Machine-learning estimates, not calculations

| crystal | space group | system | theory | remark | result |
|---|---|---|---|---|---|
| 4H-SiC | P63mc | 1NN complex of Au at a site normally held by C with Sc at a site normally held by Si | ML-HSE06 | shallow levels aren't counted | (+3/+2) level measured from the valence band maximum 0 eV |
| polar orthorhombic HfO2 | - | complex of one B atom in place of a host Hf atom and an extra Cr atom between lattice sites at nearest-neighbour separation | ML-HSE06 | - | binding energy (attraction positive) for B_Hf(-2) + Cr_i(-2) → B_Hf–Cr_i(-4) 1.08 eV |
| corundum (Al2O3) | - | interstitial Ni beside Fe in place of one Al atom | ML-predicted HSE06 | shallow levels aren't counted | transition level above valence band (+1/0) 3.59 eV |
| α-quartz SiO2 | - | O vacancy as a nearest neighbour of Li occupying one Si site | ML-HSE06 | - | binding energy evaluated at mid-gap 4.23 eV |
| wurtzite AlN | P63mc | manganese substituting for aluminum next to the aluminum vacancy | ML-estimated HSE06 | shallow levels aren't counted | -1/-2 level below the conduction band minimum 3.11 eV |
| InGaZnO4 | P2/m | W at a site normally held by In adjacent to B substituting for In, an ordered alloy | estimated HSE06 | shallow levels aren't counted | thermodynamic +2/+1 level above the valence band 2.75 eV |
| β-Ga2O3 | - | Ni_Ga-Ti_Ga complex | ML-HSE06 | - | defect-pair binding energy for Ni_Ga(0) + Ti_Ga(+1) → Ni_Ga–Ti_Ga(+1) 0.03 eV |